ML estimates for materials that may not exist

| Crystal | Theory | Remark | Static dielectric constant ε0 |
|---|---|---|---|
| non-crystalline zinc-germanium-tellurium (27 at.% Zn, 23 at.% Ge and 50 at.% Te) | ML-r2SCAN | a learned potential made the glass | 19.8 |